Learned estimates of DFT results for known or invented materials (not simulated directly)

| formula | space group | functional | remark | maximum zone-center phonon frequency (no LO-TO splitting) [cm^-1] |
|---|---|---|---|---|
| orthorhombic lead cobalt niobium oxide Pb₂CoNbO₆ | Pbcm, #57 | ML-hybrid DFT (HSE06) | without LO-TO splitting | 812 |
| Ti2VO5(OH) | P21/c | ML-r2SCAN+U | without LO-TO splitting | 2836 |
| orthorhombic CaInLiSe₄Sn | Imma, #74 | ML-DFT (r2SCAN) | without LO-TO splitting | 256 |
| orthorhombic Ca₄O₁₈TeZr₆ | P2₁2₁2, #18 | ML-DFT (r2SCAN) | without LO-TO splitting | 773 |
| Ti3B2 | P4/mbm | ML-DFT (r2SCAN) | without LO-TO splitting | 678 |
| hexagonal aluminum niobium oxide AlNb₃O₆ | P6̄2m, #189 | ML-hybrid DFT (HSE06) | without LO-TO splitting | 775 |
| monoclinic Ba₂BiC | Cc, #9 | ML-DFT (r2SCAN) | without LO-TO splitting | 1159 |
| hexagonal Ge₃PZr₅ | P6₃/mcm, #193 | ML-DFT (r2SCAN) | without LO-TO splitting | 368 |
| orthorhombic B₂₅C₆N₂₅ | Imm2, #44 | ML-DFT (r2SCAN) | without LO-TO splitting | 1533 |
| rhombohedral iron scandium indium oxide FeScIn₂O₆ | R3, #146 | ML-r2SCAN+U | without LO-TO splitting | 640 |
| monoclinic Bi₃BrO₄ | C2/c, #15 | ML-DFT (r2SCAN) | without LO-TO splitting | 634 |
| AgTlGa2Te2Se2 | C2 | ML-r2SCAN+rVV10 | without LO-TO splitting | 240 |
| monoclinic Ni₂O₇PV | Cm, #8 | ML-r2SCAN+U | without LO-TO splitting | 1087 |
| monoclinic Mg₇O₃₂S₇TeZn | Cm, #8 | ML-DFT (r2SCAN) | without LO-TO splitting | 1260 |
| monoclinic As₄Cu₃Li₅O₁₂ | C2/m, #12 | ML-r2SCAN+U | without LO-TO splitting | 857 |
| Nb2Ni3Sn3Ir3N3 | P63/mcm | ML-DFT (r2SCAN) | without LO-TO splitting | 695 |